Machine-learning estimates, not calculations

Within ML-r2SCAN meta-GGA, Cl diffusing interstitially in rhombohedral AlLaO<sub>3</sub> [R-3c] (charge state +3) is found to have a migration barrier of 1.78 eV.
Within ML-predicted HSE06 hybrid DFT, a defect pair of a Na atom occupying a Hf lattice site and an Y atom occupying a Si lattice site in HfSiO<sub>4</sub> [I4<sub>1</sub>/amd] (remark: shallow levels aren't counted) is found to have a (+1/-1) CTL above the VBM of 0.94 eV.
Within estimated HSE06 hybrid DFT, a defect pair of a Br atom occupying an O lattice site and a Ga atom occupying a Ge lattice site in rutile GeO<sub>2</sub> is found to have a binding energy E<sub>b</sub> (energy released on pairing) for neutral pair from neutral constituents of 4.16 eV.
Within ML-estimated HSE06 hybrid DFT, a defect pair of a substitutional Ag dopant and a substitutional Be dopant in C [Fd-3m] (remark: shallow levels aren't counted) is found to have a (-2/-3) CTL above the VBM of 4.87 eV.
Nb on In's site next to interstitial Mn in InGaZnO4 [P2/m] (an ordered alloy) was studied in ML-predicted HSE06 hybrid DFT, where its binding energy E<sub>b</sub> (energy released on pairing) for neutral pair from neutral constituents equals 0.22 eV.
Zn diffusing interstitially in AlAs (charge state 0) was studied in ML-r2SCAN meta-GGA, where its migration barrier equals 0.87 eV.
A defect pair of a Ga atom occupying an In lattice site and a P atom occupying an O lattice site in bixbyite In<sub>2</sub>O<sub>3</sub> [Ia-3] was studied in estimated HSE06 hybrid DFT (remark: shallow levels aren't counted), where its (+1/-1) CTL above the VBM equals 2.28 eV.
A defect pair of a C atom occupying an O lattice site and K at an interstitial site in MgO was studied in ML-predicted HSE06 hybrid DFT, where its binding energy E<sub>b</sub> (energy released on pairing) for C<sub>O</sub><sup>+6</sup> + K<sub>i</sub><sup>+1</sup> -> (C<sub>O</sub>–K<sub>i</sub>)<sup>+7</sup> equals -1.82 eV.
Br on Si's site next to interstitial Cr in zinc-blende SiGe [F-43m] (an ordered alloy) was studied in ML-estimated HSE06 hybrid DFT, where its binding energy E<sub>b</sub> (energy released on pairing) for Br<sub>Si</sub><sup>-1</sup> + Cr<sub>i</sub><sup>0</sup> -> (Br<sub>Si</sub>–Cr<sub>i</sub>)<sup>-1</sup> equals 1.07 eV.
A defect pair of a Pt atom occupying a C lattice site and Cr at an interstitial site in 4H-SiC was studied in ML-predicted HSE06 hybrid DFT, where its binding energy E<sub>b</sub> (energy released on pairing) for Pt<sub>C</sub><sup>0</sup> + Cr<sub>i</sub><sup>+1</sup> -> (Pt<sub>C</sub>–Cr<sub>i</sub>)<sup>+1</sup> equals 1.42 eV.
Cd migration by the vacancy mechanism in TiSi2 [Fddd] (C54, on Si's site, paired with a vacancy of Si) was studied in surrogate r2SCAN meta-GGA, where its migration barrier equals 1.42 eV.
Ba diffusing interstitially in bulk 2H-MoS<sub>2</sub> [P6<sub>3</sub>/mmc] (charge state +2) was studied in ML-predicted r2SCAN meta-GGA, where its migration barrier equals 1.49 eV.
Within ML-estimated HSE06 hybrid DFT, a defect pair of a Cl atom occupying an O lattice site and a Zn atom occupying a Zr lattice site in baddeleyite (ZrO<sub>2</sub>) is found to have a binding energy E<sub>b</sub> (energy released on pairing) for neutral pair from neutral constituents of 5.33 eV.
Within ML-predicted HSE06 hybrid DFT, a defect pair of a Ga atom occupying an Al lattice site and an In atom occupying an Al lattice site in α-Al<sub>2</sub>O<sub>3</sub> (remark: shallow levels aren't counted) is found to have a (+1/0) CTL above the VBM of 0.25 eV.
Within ML-predicted HSE06 hybrid DFT, interstitial Co next to interstitial N in monoclinic HfO2 [P21/c] is found to have a binding energy E<sub>b</sub> (energy released on pairing) for Co<sub>i</sub><sup>+1</sup> + N<sub>i</sub><sup>-3</sup> -> (Co<sub>i</sub>–N<sub>i</sub>)<sup>-2</sup> of 1.35 eV.
Within ML-estimated HSE06 hybrid DFT, Ca on Si's site next to Zr on Si's site in α-quartz SiO2 [P3221] is found to have a binding energy E<sub>b</sub> (energy released on pairing) for Ca<sub>Si</sub><sup>-2</sup> + Zr<sub>Si</sub><sup>0</sup> -> (Ca<sub>Si</sub>–Zr<sub>Si</sub>)<sup>-2</sup> of 0 eV.
A defect pair of Li at an interstitial site and Li at an interstitial site in Ge was studied in ML-HSE06 hybrid DFT, where its binding energy E<sub>b</sub> (energy released on pairing) for Li<sub>i</sub><sup>+1</sup> + Li<sub>i</sub><sup>+1</sup> + 2 e⁻ -> (Li<sub>i</sub>–Li<sub>i</sub>)<sup>0</sup> equals 0 eV.
A defect pair of a Ga atom occupying a La lattice site and a N atom occupying an O lattice site in hexagonal La<sub>2</sub>O<sub>3</sub> was studied in ML-predicted HSE06 hybrid DFT (remark: shallow levels aren't counted), where its (+3/+2) CTL above the VBM equals 1.95 eV.
A defect pair of a Be atom occupying a Sn lattice site and a Sc atom occupying a Sn lattice site in α-SnO was studied in ML-estimated HSE06 hybrid DFT, where its binding energy E<sub>b</sub> (energy released on pairing) for neutral pair from neutral constituents equals 0.54 eV.
A defect pair of a Hf atom occupying an Al lattice site and an In atom occupying an Al lattice site in AlN was studied in ML-HSE06 hybrid DFT, where its binding energy E<sub>b</sub> (energy released on pairing) for Hf<sub>Al</sub><sup>-1</sup> + In<sub>Al</sub><sup>0</sup> -> (Hf<sub>Al</sub>–In<sub>Al</sub>)<sup>-1</sup> equals 0.45 eV.
A defect pair of a substitutional O dopant and Fe at an interstitial site in Si was studied in surrogate HSE06 hybrid DFT, where its binding energy E<sub>b</sub> (energy released on pairing) for O<sub>Si</sub><sup>0</sup> + Fe<sub>i</sub><sup>0</sup> -> (O<sub>Si</sub>–Fe<sub>i</sub>)<sup>0</sup> equals 1.6 eV.
Within ML-predicted HSE06 hybrid DFT, a defect pair of a Te atom occupying an O lattice site and H at an interstitial site in ZrHfO<sub>4</sub> [Pc] (an ordered alloy) is found to have a binding energy E<sub>b</sub> (energy released on pairing) for E<sub>F</sub> = E<sub>v</sub> + E<sub>g</sub>/2 of 0.34 eV.
Within estimated HSE06 hybrid DFT, a defect pair of a Li atom occupying a Zn lattice site and Co at an interstitial site in ZnO is found to have a binding energy E<sub>b</sub> (energy released on pairing) for Li<sub>Zn</sub><sup>-1</sup> + Co<sub>i</sub><sup>+2</sup> -> (Li<sub>Zn</sub>–Co<sub>i</sub>)<sup>+1</sup> of 1.63 eV.
Within surrogate HSE06 hybrid DFT, a defect pair of a P atom occupying a Zn lattice site and C at an interstitial site in zinc-blende ZnS (remark: shallow levels aren't counted) is found to have a (+1/0) CTL above the VBM of 1.78 eV.
A defect pair of a B atom occupying an In lattice site and a P-on-In antisite in InP was studied in surrogate HSE06 hybrid DFT, where its binding energy E<sub>b</sub> (energy released on pairing) for B<sub>In</sub><sup>0</sup> + P<sub>In</sub><sup>0</sup> -> (B<sub>In</sub>–P<sub>In</sub>)<sup>0</sup> equals 0.22 eV.
A defect pair of a Ba atom occupying a Ga lattice site and a vacant Ga site in GaSb was studied in surrogate HSE06 hybrid DFT, where its binding energy E<sub>b</sub> (energy released on pairing) for n-type limit, E<sub>F</sub> = E<sub>c</sub> equals -0.12 eV.
The P–vacancy pair moving on the Ti sublattice in anatase TiO<sub>2</sub> [I4<sub>1</sub>/amd] (charge state -3) was studied in ML-r2SCAN meta-GGA, where its migration barrier equals 2.59 eV.
A defect pair of a Li atom occupying a Ce lattice site and a W atom occupying a Ce lattice site in ceria (CeO<sub>2</sub>) was studied in ML-predicted HSE06 hybrid DFT (remark: shallow levels aren't counted), where its (+1/0) CTL below the CBM equals 2.32 eV.
Within surrogate HSE06 hybrid DFT, a defect pair of a C atom occupying a Sn lattice site and a Li atom occupying a Sn lattice site in rutile SnO<sub>2</sub> (remark: shallow levels aren't counted) is found to have a (0/-1) CTL above the VBM of 1.16 eV.
Co diffusing interstitially in GaAs (charge state 0) was studied in ML-estimated HSE06 hybrid DFT, where its migration barrier equals 0.28 eV.
Within surrogate HSE06 hybrid DFT, N on O's site next to Y on Ga's site in β-Ga2O3 [C2/m] is found to have a binding energy E<sub>b</sub> (energy released on pairing) for n-type limit, E<sub>F</sub> = E<sub>c</sub> of -0.36 eV.
A defect pair of a Be atom occupying a Cd lattice site and a Ge atom occupying a Cd lattice site in CdTe was studied in estimated HSE06 hybrid DFT, where its binding energy E<sub>b</sub> (energy released on pairing) for Be<sub>Cd</sub><sup>0</sup> + Ge<sub>Cd</sub><sup>+2</sup> -> (Be<sub>Cd</sub>–Ge<sub>Cd</sub>)<sup>+2</sup> equals 0.07 eV.